## zinc monosulfide in F-43m, No. 216, copper-on-zinc substitution
ML-HSE06 results
remark: further charges may be stable
acceptor level (−1/0) above Ev: 1.1 eV

## RbSb2 in C2/m, No. 12, tin-on-antimony substitution
ML-HSE06 results
remark: further charges may be stable
acceptor level (−1/0) above Ev: 0.2 eV